Crystal & Theory & Remark & Schottky barrier height for electrons [eV] \\
\hline
film of NiSi on AlGaN₂(101̄0) & ML-r2SCAN with HSE06 band edges & this method failed a lab check & 1.60 \\
film of Pt₂Ge on GaAs(110) & ML-r2SCAN with HSE06 band edges & this method failed a lab check & 0.72 \\
film of Ti₃Cu₄ on 6H-SiC(0001) & ML-r2SCAN with HSE06 band edges & this method failed a lab check & 0.94 \\
film of ScCu on Ge(001) & ML-r2SCAN with HSE06 band edges & this method failed a lab check & 0.23 \\
film of Pd₂As on AlN(0001) & ML-r2SCAN with HSE06 band edges & this method failed a lab check & 2.50 \\
film of ScPd₂Ga on β-Ga₂O₃(100) & ML-r2SCAN with HSE06 band edges & this method failed a lab check & 0.10 \\
film of TiPdGe on 6H-SiC(0001̄) & ML-r2SCAN with HSE06 band edges & this method failed a lab check & 0.56 \\
film of PtAl₂ on Si(110) & ML-r2SCAN with HSE06 band edges & this method failed a lab check & 0.69 \\